{"compound": "YAgS₂ (yttrium silver sulfide)", "space_group": "R3̄m, No. 166", "method": "ML-r²SCAN and r²SCAN+rVV10", "electronic permittivity": 5.94}
{"compound": "intermetallic Ni₂Pd₆Pt", "space_group": "C2/m, No. 12", "method": "ML-r²SCAN", "bulk modulus [GPa]": 188}
{"compound": "Fe₃O₄(100) [Fd3̄m]/Rb₂MgS₂(001) [Immm] stack", "method": "ML-r²SCAN+rVV10 with HSE06 band edges", "remark": "this method failed a lab check", "electron barrier [eV]": 1.97}
{"compound": "a-Ni₀.₆Nb₀.₁H₀.₃", "method": "ML-r²SCAN", "remark": "a learned potential made the glass", "density [g/cm³]": 7.99}
{"compound": "Mg3Ca2O5", "space_group": "I213", "method": "ML-r²SCAN+U", "shear modulus [GPa]": 85}
{"compound": "Mg5GaTi4Zr2N12", "space_group": "C2/m", "method": "ML-r²SCAN", "estimated band gap [eV]": 0.00}
{"compound": "a-Si₀.₆₂La₀.₃₈O₁.₂₃N₀.₃₉", "method": "ML-r²SCAN", "remark": "a learned potential made the glass", "estimated gap with tail states [eV]": 3.44}
{"compound": "Li₂Pt(IO₃)₆", "space_group": "P3, No. 143", "system": "Mg atom occupying a Li lattice site (MgLi)", "method": "ML-HSE06", "remark": "further charges may be stable", "transition level above valence band (+1/0) [eV]": 2.34}
{"compound": "a-Ge₄₆Te₂₆Ga₂₃S₅", "method": "ML-r²SCAN+rVV10", "remark": "a learned potential made the glass", "density [g/cm³]": 5.26}
{"compound": "Pm-3m NbIr3(100) on F-43m GaN(110), fit 2", "method": "ML-r²SCAN+rVV10 with HSE06 band edges", "remark": "this method failed a lab check", "electron barrier [eV]": 1.02}
{"compound": "Zr₃Cu/a-SiO₂ gate stack", "method": "ML-r²SCAN", "remark": "a learned potential made the glass", "unrelaxed work of separation [J/m²]": 2.68}
{"compound": "LiGa₂NbN₄ (lithium gallium niobium nitride)", "space_group": "P4̄, No. 81", "method": "ML-r²SCAN", "formation energy [eV per atom]": -0.77}